ML estimates for possibly hypothetical materials (not calculations).

Q: What does ML-r²SCAN give for Au6GaSn2 (No. 12)?
A: The estimated band gap is 0.00 eV.

Q: What does ML-r2SCAN+rVV10 with HSE06 band edges give for C(As) in AcAs2 (No. 14) (remark: further charges may be stable)?
A: The transition level ε(0/-1) measured from the VBM is 0.23 eV.

Task: estimate the ML-r2SCAN+rVV10 result for an Ag(100) contact to 1L-GeSe.
Answer: ideal work of separation (unrelaxed) 0.91 J m-2

Q: What does ML-HSE give for PdIr2AuO6 (No. 65)?
A: The estimated band gap is 0.00 eV.

Task: estimate the ML-r²SCAN result for V5Ga (No. 223).
Answer: shear modulus of elasticity 67 GPa

Task: estimate the ML-HSE result for Rb2Mo2O7 (No. 2).
Answer: estimated band gap 5.19 eV

Task: estimate the ML-r²SCAN result for a (311)-oriented ScPd2Y surface (No. 225).
Answer: surface energy γ 1.36 J m-2

Q: What does ML-r²SCAN give for Mo2C (Pn-3m)?
A: The heat of formation is 0.04 eV/atom.

Q: What does an ML model of a learned potential give for non-crystalline La21.4Si17.5O49.5N11.6?
A: The ρ is 4.97 g cm⁻³.

Q: What does an ML model of the study of adsorption in HSE06 (starting from r2SCAN's structures) give for a (10-10)-oriented Sr3Al3SbSi2S14 surface (No. 150)?
A: The CO adsorption energy (HSE06) is -0.35 eV.

Task: estimate the ML-r²SCAN result for the amorphous SiO2/HfO2 interface with 10.9×10¹⁴ tellurium atoms per cm² added as an oxide layer (remark: a learned potential made the glass; this method failed a lab check; the HfO2 is largely crystalline).
Answer: change in threshold voltage -0.913 V

Q: What does ML-HSE give for GdBiO3 (Cm)?
A: The static dielectric constant is 16.0.